Estimated by a model fitted to DFT

Calculations on Im-3m Nb(100) on P-62m Pt2Ge(10-11) with estimated r2SCAN+rVV10 yield a work of separation of 5.03 J/m².

With estimated r2SCAN+rVV10, we obtain for I41/amd WB(112) on P4/nmm BiOCl(001) (remark: this method failed a lab check: work of separation) a work of separation of 0.58 J/m².

With estimated r2SCAN+rVV10, we obtain for Na(110) [Im-3m] on CrN(100) [Fm-3m] (remark: this method failed a lab check: work of separation) a work of separation of 0.93 J/m².

With estimated r2SCAN+rVV10, we obtain for MgF2(101) with a CoAl(110) overlayer (remark: this method failed a lab check: a work of adhesion's change between two substrates) a work of separation of 0.6 J/m².

With estimated r2SCAN+rVV10, we obtain for F-43m GaSb(110) on P4/nmm BaZrN2(001) a work of separation of 0.52 J/m².

Calculations on P63/mmc PdTe(10-10) on Fm-3m Mg2Sn(111) with estimated r2SCAN+rVV10 (remark: this method failed a lab check: work of separation) yield a work of separation of 0.83 J/m².

With estimated r2SCAN+rVV10, we obtain for Ti(10-10) [P63/mmc] on AlInN2(100) [Pmc21] [wurtzite (11-20)] (remark: this method failed a lab check: work of separation) a work of separation of 4.13 J/m².

With estimated r2SCAN+rVV10, we obtain for P42/mnm NiF2(101) on I-42d CuInSe2(101) a work of separation of 0.45 J/m².

With estimated r2SCAN+rVV10, we obtain for NiSi(210) with a Pb(001) overlayer (remark: this method has passed no lab check, and failed one on pairs that react) a work of separation of 1.56 J/m².

Calculations on Cu3Au(110) [Pm-3m] on HfC(100) [Fm-3m] with estimated r2SCAN+rVV10 yield a work of separation of 2.41 J/m².

Calculations on YSi(001) [Cmcm] on Co2MnAl(110) [Fm-3m] with estimated r2SCAN+rVV10 yield a work of separation of 2.67 J/m².

With estimated r2SCAN+rVV10, we obtain for Co2FeAl(111) [Fm-3m] on CaMg2Bi2(0001) [P-3m1] (remark: this method failed a lab check: work of separation) a work of separation of 2.23 J/m².

Calculations on Fm-3m YSe(100) on Cmcm BaPd(010) with estimated r2SCAN+rVV10 yield a work of separation of 0.59 J/m².

Calculations on MoN(10−11) with a Zr(0001) overlayer with estimated r2SCAN+rVV10 (remark: this method has passed no lab check, and failed one on pairs that react) yield a work of separation of 4.5 J/m².

With estimated r2SCAN+rVV10, we obtain for Si2N2O(110) with a Ca(001) overlayer (remark: this method failed its lab check) a work of separation of 2.36 J/m².

Calculations on InBi(001) [P4/nmm] on TiSi(210) [Pnma] with estimated r2SCAN+rVV10 yield a work of separation of 0.93 J/m².